Estimated by a model fitted to DFT

compound	case	functional	result
A-type La2O3	F on O's site next to Se on O's site	ML-predicted HSE06	defect-pair binding energy for F_O(+1) + Se_O(+4) → F_O–Se_O(+5) -0.33 eV
germanium	Mg on Ge's site next to P on Ge's site	estimated HSE06	binding energy of the neutral pair 1.84 eV
wurtzite GaN	nearest-neighbor pair of interstitial nitrogen and the gallium vacancy	ML-HSE06	binding energy (positive if they attract) (v_Ga(-2) + N_i(0) → v_Ga–N_i(-2)) 3.19 eV
monoclinic HfO2	nearest-neighbour configuration of Lu substituting for Hf and a single Mg atom replacing Hf	ML-predicted HSE06	reaction energy gain for Lu_Hf(-1) + Mg_Hf(-2) → Lu_Hf–Mg_Hf(-3) -0.33 eV